Surrogate-model predictions

ML-predicted r2SCAN+rVV10 run on film of hexagonal TaSi2 (10-11) on tetragonal MgF2 (100) (remark: this method failed a lab check: work of separation) finished: ideal work of separation = 0.5 J/m²
ML-predicted r2SCAN+rVV10 run on R-3m Bi(01-12) on P63/mmc Zn(10-10) finished: ideal work of separation = 0.8 J/m²
ML-predicted r2SCAN+rVV10 run on film of hexagonal BaAgSb (10-10) on cubic Rb2PbCl6 (110) finished: ideal work of separation = 1.6 J/m²
ML-predicted r2SCAN+rVV10 run on film of bcc Na (100) on SiC (110) (F-43m) (remark: this method failed a lab check: work of separation) finished: ideal work of separation = 1.1 J/m²
ML-predicted r2SCAN+rVV10 run on film of monoclinic ZrTe3 (001) on orthorhombic Nb5B6 (010) finished: ideal work of separation = 2.4 J/m²
ML-predicted r2SCAN+rVV10 run on film of cubic K2SnCl6 (110) on orthorhombic Sr2Nb2O7 (010) finished: ideal work of separation = 0.2 J/m²
ML-predicted r2SCAN+rVV10 run on film of α-Ta (110) on fcc Co (110) finished: ideal work of separation = 4.6 J/m²
ML-predicted r2SCAN+rVV10 run on film of orthorhombic Rb2Se3 (110) on orthorhombic InI (010) finished: ideal work of separation = 0.3 J/m²